Learned estimates of DFT results for known or invented materials (not simulated directly):

AgH<sub>2</sub>As<sub>3</sub>O<sub>9</sub> [P-1] by ML-r2SCAN → elastic constant (C33) 67 GPa
TaNbN [P4/nmm] by ML-r2SCAN → elastic constant (C33) 453 GPa
LaB2C [Pmma] by ML-r2SCAN → elastic constant (C33) 248 GPa
Y<sub>4</sub>Sb<sub>3</sub>IrW<sub>12</sub>O<sub>48</sub> [R-3] by ML-r2SCAN → elastic constant (C33) 63 GPa
Sc<sub>21</sub>Zn<sub>13</sub>H<sub>24</sub>Pd<sub>9</sub>Au [P1] by ML-r2SCAN → elastic constant (C33) 161 GPa
NbTiGe [P-62m] by ML-r2SCAN → elastic constant (C33) 235 GPa
Sr<sub>4</sub>La<sub>4</sub>AgSb<sub>4</sub>Pt [Cmcm] by ML-r2SCAN+rVV10 → elastic constant (C33) 82 GPa
Sc<sub>2</sub>NiRuAl [Imm2] by ML-r2SCAN → elastic constant (C33) 202 GPa
Be<sub>2</sub>MgGa<sub>2</sub>O<sub>6</sub> [I4/mmm] by ML-r2SCAN → elastic constant (C33) 296 GPa
NbMn<sub>2</sub>Al<sub>5</sub> [I4/mmm] by ML-r2SCAN → elastic constant (C33) 203 GPa
CuSO4 [P21/m] by ML-r2SCAN → elastic constant (C33) 55 GPa
Tl2Sc4O7 [C2/m] by ML-r2SCAN+rVV10 → elastic constant (C33) 143 GPa
TiSnO<sub>4</sub> [Cmmm] by ML-r2SCAN+U → elastic constant (C33) 473 GPa
LaNiRuGa<sub>2</sub> [I-4m2] by ML-r2SCAN → elastic constant (C33) 135 GPa
Zr<sub>5</sub>Au<sub>2</sub>Bi [I4/mcm] by ML-r2SCAN → elastic constant (C33) 164 GPa
DyAgLi [P6<sub>3</sub>/mmc] by ML-r2SCAN → elastic constant (C33) 68 GPa
BeIBr [Fddd] by ML-r2SCAN+rVV10 → elastic constant (C33) 22 GPa
W2Ge5 [P4/mbm] by ML-r2SCAN → elastic constant (C33) 300 GPa
RhNSi [Pnma] by ML-r2SCAN → elastic constant (C33) 376 GPa
Nb<sub>2</sub>CP [P6<sub>3</sub>/mmc] by ML-r2SCAN → elastic constant (C33) 415 GPa
Eu4Sc15Mo15As18Pb2 [Amm2] by ML-r2SCAN → elastic constant (C33) 163 GPa
CoGeRuSe<sub>6</sub> [C2/m] by ML-r2SCAN → elastic constant (C33) 140 GPa
Fe<sub>2</sub>PNO<sub>8</sub> [R-3m] by ML-r2SCAN+U → elastic constant (C33) 154 GPa
Ti<sub>2</sub>Pd<sub>3</sub>Al [Cmmm] by ML-r2SCAN → elastic constant (C33) 207 GPa